ZnIn2P2 (space group Ibam), 300 K | ML-DFT (r2SCAN) | κ_lat without phonon-isotope scattering: 2.69 W/m-K
Cu2ZnSiSeO3 (space group Cm) | ML-r2SCAN+rVV10 | average lattice thermal conductivity κL at 300 K without isotope scattering (Boltzmann transport equation, r2SCAN): 3.5 W/m-K